Machine-learned estimates follow: all values approximate what the named method would give, and none is a calculation or measurement. Some random noise has been added.

For a system consisting of the N_Si substitutional defect at the plane of contact between ErBi and Si(111) (remark: an idealized interface), the ML-estimated r2SCAN bulk-to-interface segregation energy is about -2.4 eV.
For a system consisting of the amorphous Ga0.7La0.3O1.5/Si(001) interface with the Pt interstitial (remark: an idealized interface; a learned potential made the glass), the ML-estimated r2SCAN segregation energy (best interface site versus semiconductor bulk, negative values favour pile-up) is -0.3 eV.
Entry for an interface between ScGe and SiGe(001) containing substitutional Ga (remark: an idealized interface): ML-estimated r2SCAN segregation energy per dopant atom = -0.7 eV.
For a system consisting of Al at a site normally held by Si placed at the Ru2Si-on-SiGe(001) interface (remark: an idealized interface), the ML-estimated r2SCAN dopant segregation energy (positive if the dopant prefers the semiconductor interior to every interface site) is -0.9 eV.
This section concerns a single Ag interstitial at the buried interface of amorphous Al0.9Mg0.1O1.45-covered SiGe(001) (remark: an idealized interface; a learned potential made the glass), whose segregation energy (negative when the best interface site is more stable than a site inside the semiconductor) in ML-estimated r2SCAN is -2.1 eV.
For a system consisting of an extra W atom between lattice sites located at the SiGe(110)/Nb3Ge boundary (remark: an idealized interface), the ML-estimated r2SCAN segregation energy (minimum dopant energy over interface sites minus its energy within the semiconductor) is -2.15 eV.
With exchange and correlation described by ML-estimated r2SCAN, the segregation energy for the Li interstitial sitting between the NiB film and the Si(110) surface (remark: an idealized interface) is about -1.2 eV.
[ML-estimated r2SCAN] The interfacial dopant segregation energy for the W_i defect sitting between the Cr film and the Ge(001) surface (remark: an idealized interface) is -4.1 eV.
The ML-estimated r2SCAN result for the energy of segregation (dopant at the optimal interface site minus dopant in the semiconductor) of one Zn atom in place of a host Si atom where V2H meets Si(001) (remark: an idealized interface) is -1.27 eV.
The ML-estimated r2SCAN result for the interface segregation energy (lowest-energy interface site minus semiconductor bulk site) of N at an interstitial site at the interface that Si(110) forms with Cr3Si (remark: an idealized interface) is about -1.8 eV.
For an extra Zr atom between lattice sites at the interface of amorphous Zr0.7La0.3O1.85 on Si(001) (remark: an idealized interface; a learned potential made the glass), the ML-estimated r2SCAN segregation energy (energy change on moving the dopant from inside the semiconductor to its most stable interface site) is -1.4 eV.
Result for a single Mn interstitial located at the Si(110)/Yb boundary (remark: an idealized interface), ML-estimated r2SCAN level, segregation energy (dopant energy at the best interface site minus that inside the semiconductor): -1.8 eV.
The predicted segregation energy for an extra Ag atom between lattice sites at an interface site in the amorphous TaYO4/Si(001) stack (remark: an idealized interface; a learned potential made the glass), using ML-estimated r2SCAN, is -1.7 eV.
The ML-estimated r2SCAN value of the energy of segregation (dopant at the optimal interface site minus dopant in the semiconductor) for the Hf_i defect placed at the Al-on-Si(111) interface (remark: an idealized interface) is -2.94 eV.
Modelling substitutional P at the interface that SiGe(110) forms with NiSi (MnP type) (remark: an idealized interface) with ML-estimated r2SCAN, one finds that the interface segregation energy (referenced to the dopant inside the semiconductor, negative if the best interface site attracts it) is -1.2 eV.
The dopant segregation energy (positive if the dopant prefers the semiconductor interior to every interface site) obtained with ML-estimated r2SCAN for the Co_i defect in the interfacial region of V3Sn (relaxed from COD 1540204)/Si(111) (remark: an idealized interface) is -2.09 eV.
For a system consisting of Mg occupying one Si site located at the Si(111)/BeAu boundary (remark: an idealized interface), the ML-estimated r2SCAN segregation energy (negative when the best interface site is more stable than a site inside the semiconductor) is -1.9 eV.
